1. BeAlSbTe in R3m: ML-r2SCAN+rVV10 effective mass of holes 0.4 m_e
2. BaMg(CO3)F2 in Pbcm: ML-r2SCAN effective mass of holes 8 m_e
3. Na10SiAg4Ge4S17 in Pna2_1: ML-r2SCAN effective mass of holes 3 m_e
4. ZnGa2SiO6 in Imma: ML-r2SCAN effective mass of holes 2.7 m_e
5. sodium pertechnetate in I4_1/a: ML-r2SCAN effective mass of holes 5 m_e
6. TiPdGe in F-43m: ML-r2SCAN effective mass of holes 1.2 m_e
7. Ca6Mn4Si5O20 in Pbam: ML-r2SCAN effective mass of holes 17 m_e
8. barium borophosphate in Pm-3m: ML-r2SCAN effective mass of holes 1.9 m_e
9. ZnCo2O(PO4)2 in Pnma: ML-r2SCAN+U effective mass of holes 5 m_e
10. NaRa2PuO6 in P2_1/c: ML-r2SCAN effective mass of holes 5 m_e
11. In2Se5 in C2/m: ML-r2SCAN+rVV10 effective mass of holes 0.8 m_e
12. NaRb3H4 in I4/mmm: ML-r2SCAN+rVV10 effective mass of holes 1.2 m_e